Cu3(PO4)2 (P-1), (001) surface, from the bulk band edges by ML-r²SCAN => VBM depth below vacuum 6.81 eV
amorphous Hf44Si22P17Ga17 oxide by ML-r²SCAN (remark: a learned potential made the glass) => dielectric constant κ (static) 9.7
a-Sn–Al–S (38 at.% Sn, 14 at.% Al and 48 at.% S) by ML-r2SCAN+rVV10 (remark: a learned potential made the glass) => mass density (ρ) 4.06 g cm⁻³
Al8BiSb4As3 (P-4m2) by ML-r2SCAN+rVV10 => ΔE_f -0.30 eV/atom
HfTiN (P4/nmm), (001) slab by ML-r2SCAN+rVV10 => work function 3.03 eV
ZrB12 (111) [Fm-3m] contact on HfO2 (111) [Fm-3m], lattice match 3 by ML-r2SCAN+rVV10 with HSE06 band edges (remark: this method failed a lab check) => electron barrier height 1.76 eV
a-W–Sb–Te–S (7 at.% W, 40 at.% Sb, 23 at.% Te and 30 at.% S) by ML-r2SCAN+rVV10 (remark: a learned potential made the glass) => mass density (ρ) 5.22 g cm⁻³
ω-titanium, Fe as a dilute alloying solute by ML-r²SCAN => solution enthalpy referenced to the pure solute element 0.57 eV
SrGeTe2 (Pm) by ML-r2SCAN+rVV10, quasi-harmonic to first order => mean linear thermal expansion coefficient at 300 K from r2SCAN 12.6 ppm/°C
Cu2RhAlS4 (I-4) by ML-r²SCAN (remark: without LO-TO splitting) => highest optical phonon frequency at Γ 431 cm^-1
(Si4H4P2)(Si2I2F4) (P-1) by ML-HSE => estimated E_gap 3.37 eV
amorphous In39Se39S22 by ML-r2SCAN+rVV10 (remark: a learned potential made the glass) => formation energy per atom (E_form) -0.58 eV/atom
GaAs0.0625Sb0.9375/Cd0.3125Mg0.6875S0.0625Se0.9375 on InAs(001) by ML-HSE06 + SOC (remark: this method failed a lab check) => conduction band discontinuity ΔE_c (positive if higher in the second layer) 0.03 eV
Cs2NaLuAs2 (Ibam), carriers: electrons by ML-HSE06 with spin-orbit coupling where it matters, over all directions => average electron effective mass 0.48 mₑ
two-layer Nb2GaSe2 slab by ML-r2SCAN+rVV10 (remark: this method failed a lab check) => W_sep 0.391 J/m2
LiBe4N3 (P3m1) by ML-r²SCAN => average electron effective mass 0.65 mₑ
Mn3HfO (P-62m), Hf and Mn on each other's sites, charge: 0 by ML-r²SCAN => formation energy of a pair of neighbouring anti-site defects 1.18 eV
Rb2Mn3Te4 (P21/m) by ML-HSE => estimated E_gap 2.61 eV
radium telluride (Pnma), (100) slab, from the bulk band edges by ML-r2SCAN+rVV10 => VBM depth below vacuum 4.71 eV
Al(001) on CaO(001) (rock salt structure) by ML-r2SCAN+rVV10 with HSE06 band edges => electron barrier height 1.82 eV
Li2S (110) [Fm-3m] on top of Ca3BN3 (110) [P4/mmm] by ML-r2SCAN+rVV10 with HSE06 band edges => valence band discontinuity ΔE_v (positive if higher in the film) -1.98 eV
a-Zn0.74B0.13Si0.13Ox by ML-r2SCAN+rVV10 (remark: a learned potential made the glass) => mass density (ρ) 4.61 g cm⁻³
In0.0625Al0.1875Ga0.75N/In0.125Al0.75Ga0.125N heterojunction, strained to Al0.8125Ga0.1875N (0001) by ML-HSE06 + SOC (remark: this method failed a lab check) => conduction band discontinuity ΔE_c (positive if higher in the second layer) 0.43 eV
Li3MgNb3Tc3Bi3P2 (P1), (1-10) surface by ML-RPBE => ΔE_ads(OH) at the RPBE level -1.37 eV
Bi2GaTaO7 (Imma) by ML-HSE => high-frequency relative permittivity 5.68
Mg2HfSnN4 (P2/m) by ML-r²SCAN => incompressibility 186 GPa
amorphous Al60Ag22Ge10Hf8 oxide by ML-r2SCAN with HSE06's shift (remark: a learned potential made the glass; this method failed a lab check) => estimated Tauc gap energy E_T 4.21 eV
CuNb3P2Se2 (P-4m2), neutral Nb vacancy (V_Nb), Nb-rich by ML-r²SCAN => ΔE_f 2.42 eV
ReB2/Ga2AsSb (001) metal-semiconductor junction by ML-r²SCAN => specific interface energy γ_i 2.61 J/m2
Rb10Zn3InBr17 (Cm) by ML-r2SCAN+rVV10 => average electron effective mass 1.30 mₑ
Ta(110) on CeO2(111) (fluorite structure) by ML-r2SCAN+rVV10 with HSE06 band edges => electron barrier height 0.65 eV
yttrium tantalate (I41/a), (101) slab, from the bulk band edges by ML-r²SCAN => VBM depth below vacuum 5.87 eV